Estimated by a model fitted to DFT

Al(111) (Fm-3m) grown on CaI2(0001) (P-3m1) by ML-estimated r2SCAN+rVV10 (remark: this method failed a lab check: work of separation) -> work of separation 0.21 J/m²
P63/mmc TaS2(0001) on I4/mcm Ta2Ni(110) by ML-estimated r2SCAN+rVV10 -> work of separation 3.07 J/m²
Pm-3m TmIn3(110) on P4/mmm FePt(001) by ML-estimated r2SCAN+rVV10 -> work of separation 3 J/m²
ErMg(110) (Pm-3m) grown on TiO2(110) (P42/mnm) by ML-estimated r2SCAN+rVV10 (remark: this method failed a lab check: work of separation) -> work of separation 2.88 J/m²